According to ML-r2SCAN meta-GGA, monoclinic ULa2Sr3As6 (space group C2/m) has a mh of 1.35 m_e.
At the ML-r2SCAN meta-GGA level, VB4PO8 (space group P21) shows a mh of 11.9 m_e.